{"compound": "Ir₄Ni₄Ga₄La₃Sr₃", "space_group": "I4mm", "method": "ML-DFT (r2SCAN)", "cohesive energy (E_coh) [eV/atom]": 4.77}
{"compound": "Ga₂Co₅Fe₄", "space_group": "P4̄m2", "method": "ML-DFT (r2SCAN)", "cohesive energy (E_coh) [eV/atom]": 4.54}
{"compound": "CrGeS₃", "space_group": "R3̄", "method": "ML-DFT (r2SCAN)", "cohesive energy (E_coh) [eV/atom]": 3.98}
{"compound": "V₄TiZr₃", "space_group": "I4/mmm", "method": "ML-DFT (r2SCAN)", "cohesive energy (E_coh) [eV/atom]": 5.03}
{"compound": "LiSiSe₂", "space_group": "P4̄2₁m", "method": "ML-DFT (r2SCAN)", "cohesive energy (E_coh) [eV/atom]": 3.65}
{"compound": "ScLaI₆", "space_group": "C2/m", "method": "ML-r2SCAN+rVV10", "cohesive energy (E_coh) [eV/atom]": 3.67}
{"compound": "Be₅MnAc₃", "space_group": "R3", "method": "ML-DFT (r2SCAN)", "cohesive energy (E_coh) [eV/atom]": 3.47}
{"compound": "GaCd₂NaS₄", "space_group": "I4̄2m", "method": "ML-DFT (r2SCAN)", "cohesive energy (E_coh) [eV/atom]": 3.16}
{"compound": "GaRh₆V", "space_group": "P4/mmm", "method": "ML-DFT (r2SCAN)", "cohesive energy (E_coh) [eV/atom]": 5.41}
{"compound": "Ru₃CoY₂Si₄", "space_group": "P4̄m2", "method": "ML-DFT (r2SCAN)", "cohesive energy (E_coh) [eV/atom]": 5.97}
{"compound": "Mn₂Nb", "space_group": "Fd3̄m", "method": "ML-r2SCAN+rVV10", "cohesive energy (E_coh) [eV/atom]": 4.57}
{"compound": "AuPd₄La₂Sb₃", "space_group": "P4̄m2", "method": "ML-DFT (r2SCAN)", "cohesive energy (E_coh) [eV/atom]": 4.44}
{"compound": "LiNbO(P2O7)", "space_group": "P21/c", "method": "ML-DFT (r2SCAN)", "cohesive energy (E_coh) [eV/atom]": 5.75}
{"compound": "MgCs₂S₃", "space_group": "P1̄", "method": "ML-DFT (r2SCAN)", "cohesive energy (E_coh) [eV/atom]": 3.26}
{"compound": "Al2HgBr8", "space_group": "C2/m", "method": "ML-r2SCAN+rVV10", "cohesive energy (E_coh) [eV/atom]": 2.82}
{"compound": "SnLu₃B", "space_group": "Pm3̄m", "method": "ML-DFT (r2SCAN)", "cohesive energy (E_coh) [eV/atom]": 5.09}